Estimated by a model fitted to DFT

formula  space group  case  method  result
monoclinic HfO2  -  first-neighbour pair formed by the Ba_Hf substitutional defect and the Be_Hf substitutional defect  ML-HSE06  pair binding energy at total charge 0 2.59 eV
rutile TiO2  -  Sr_Ti substitution beside a Ga atom occupying a Ti site  ML-HSE06  binding energy (positive if they attract) (Fermi level at the host's own trapped hole's level) 0.58 eV
4H-SiC  P63mc  nearest-neighbor pair of substitutional Sb on the C sublattice and K at a C site  ML-HSE06  association energy for K_C(+1) + Sb_C(+1) → K_C–Sb_C(+2) 0.58 eV
rhombohedral LaAlO3  -  Cl_O-Zn_La complex  estimated HSE06  complex binding energy, Cl_O(+1) + Zn_La(-3) → Cl_O–Zn_La(-2) 1.29 eV